# Output of a DFT surrogate for real and hypothetical materials (not simulated directly)

## film of largely disordered LaY on amorphous HfO₂
ML-DFT (r2SCAN) results
remark: a learned potential made the glass
unrelaxed W_sep: 3.90 J/m2

## Ba₃Sr₂Ge₅S₁₅ (P-6m2), germanium antisite on the barium site, Δμ at the growth limit of lowest defect ΔH_f
ML-r²SCAN with HSE06 band edges results
remark: further charges may be stable
formation energy ΔE_f with the Fermi level at the center of the bandgap: 0.97 eV

## (100) KPdF₅ surface (C2/c)
ML-DFT (r2SCAN) results
E_surf: 0.17 J/m2

## AgGdO₂ (P6₃/mmc), 300 K
ML-DFT (r2SCAN) results
isotopically pure κ_ph: 13.8 W/m·K

## In₆PtGa₂ (R32)
ML-DFT (r2SCAN) results
formation energy from the elements: -0.17 eV per atom

## (20-1) Mn₅Ta₅Al₂ surface (C2/m)
ML-DFT (r2SCAN) results
WF: 4.19 eV

## TmPtCuSi2 (I-4m2)
ML-DFT-PBEsol results
remark: 4f levels left out
estimated E_g: 0.00 eV

## Mg₂CO₄ (P4₃22), Mgᵢ migration, ion charge: 2, path: the easiest
ML-r²SCAN on a learned potential's paths results
migration barrier: 0.36 eV

## TiGe2Pb7O20 (P-42m), (001) surface
ML-DFT-PBEsol results
valence band maximum below the vacuum level: 7.47 eV

## InB2RhO6 (P1), interstitial O
ML-r²SCAN with HSE06 band edges results
remark: further charges may be stable
donor level (+/0) above E_v: 0.55 eV

## Hf₂Ir₅Be₂Pd (P4/mbm)
ML-r²SCAN, quasi-harmonic to first order results
average linear CTE at 300 K (r2SCAN): 7.4 ppm/K

## Fd-3m YIr2(110) on F-43m CuI(110)
ML-r²SCAN+rVV10 with HSE06 band edges results
remark: this method failed a lab check
Schottky barrier height for electrons: 1.52 eV

## (010) CaTaCrIn₂WAu₁₀ surface (Cmcm)
ML-DFT (r2SCAN) results
E_surf: 0.88 J/m2

## (10-17) CsCrF₆ surface (R-3m)
ML-r²SCAN+U results
E_surf: 0.07 J/m2

## K₃SmAs₂S₈ (C2/c)
ML-r²SCAN+rVV10 results
remark: 4f levels left out
estimated E_g: 2.00 eV

## Fm-3m CaF2(111) on I-42d MgGeP2(001)
ML-r²SCAN+rVV10 with HSE06 band edges results
VBO (film − the substrate): -5.28 eV

## BaCo₂B₄O₁₀ (P3c1), substitutional nickel impurity at the cobalt site
ML-hybrid DFT (HSE06) results
remark: further charges may be stable
donor level (+/0) above E_v: 0.28 eV

## (11-22) thallium perrhenate surface (P3m1)
ML-r²SCAN+rVV10 results
valence band maximum below the vacuum level: 7.28 eV

## orthorhombic MoO₃(100) with a cubic TbHg(110) overlayer
ML-r²SCAN+rVV10 results
remark: this method failed a lab check
work of separation: 3.38 J/m2

## Mg8NiBi2 (C2/m)
ML-DFT (r2SCAN) results
formation energy from the elements: -0.10 eV per atom

## Zr₆Ir₅Cu (Immm)
ML-DFT (r2SCAN) results
modulus of elasticity in shear: 45.8 GPa

## MgTi₂Si₂Ge (Pnma)
ML-DFT (r2SCAN) results
formation energy from the elements: -0.51 eV per atom

## (02-1) B₁₇H₁₇S₂ surface (P-1), from the bulk band edges
ML-hybrid DFT (HSE06) results
valence band maximum below the vacuum level: 6.92 eV

## PdCu₄Rh₄ (I4/mmm)
ML-DFT (r2SCAN) results
formation energy from the elements: 0.06 eV per atom

## Cs₂SnI₄ (Pnma)
ML-r²SCAN+rVV10 results
m_e*: 0.81 m₀

## Ti₃Pt₅–β-Ga₂O₃(001) interface
ML-DFT (r2SCAN) results
interfacial energy: 0.04 J/m2

## tetragonal Si₃Ge(112) [diamond structure (110)] with a tetragonal HfGeO₄(103) overlayer
ML-r²SCAN+rVV10 results
remark: this method failed a lab check
work of separation: 2.17 J/m2

## Li₄Cu₃Ni₃Te₂O₁₆ (C2), neutral vacancy on the oxygen sublattice, O-rich
ML-DFT (r2SCAN) results
formation enthalpy: 1.41 eV

## Ge2Si (C2/m)
ML-DFT (r2SCAN) results
isotropic average of the lattice thermal conductivity tensor at 300 K without isotopic disorder (phonon Boltzmann equation, r2SCAN meta-GGA): 47 W/m·K

## amorphous gallium germanium tungsten oxide (Ge/(Ga+Ge+W) = 0.27, W/(Ga+Ge+W) = 0.15)
ML-DFT (r2SCAN) results
remark: a learned potential made the glass
DC dielectric constant: 9.3

## YTi3Ir2 (Fmm2)
ML-DFT (r2SCAN) results
modulus of elasticity in shear: 42.8 GPa

## KBeHCl₂ (Pnma)
ML-DFT (r2SCAN) results
estimated E_g: 6.12 eV